Estimated by a model fitted to DFT

surrogate r2SCAN+rVV10 gives cubic Ir2P(100)/cubic NbC(100) a work of interfacial separation of 4 J/m^2.

surrogate r2SCAN+rVV10 gives Pm-3m TbHg(111) on Fd-3m Si(111) (remark: this method failed a lab check: work of separation) a work of interfacial separation of 2.8 J/m^2.

surrogate r2SCAN+rVV10 gives a film of Sn(100) on Ca-terminated CaZrO3(010) (orthorhombic perovskite type) (remark: this method failed a lab check: a work of adhesion's change between two substrates) a work of separation (WoS) of 0.7 J/m^2.

surrogate r2SCAN+rVV10 gives tetragonal V3B2(201)/cubic Co2MnGe(110) a work of interfacial separation of 5.2 J/m^2.

surrogate r2SCAN+rVV10 gives R-3m RbTbSe2(0001) on C2/c Y2GeO5(110) a work of interfacial separation of 0.4 J/m^2.

surrogate r2SCAN+rVV10 predicts that rhombohedral CuAlO2(01-12)/tetragonal Tb2O2Te(101) has a work of interfacial separation of 1 J/m^2.

surrogate r2SCAN+rVV10 predicts that Cmcm ZrSi2(021) on Fd-3m C(110) (remark: this method failed a lab check: work of separation) has a work of interfacial separation of 3.9 J/m^2.

surrogate r2SCAN+rVV10 gives P4/mcc NbTe4(100) on Fm-3m HfC(100) a work of interfacial separation of 0.8 J/m^2.